TaSi<sub>2</sub>N<sub>4</sub> [No. 187], (0001) facet by ML-DFT (r2SCAN) → vacuum work function 5.00 eV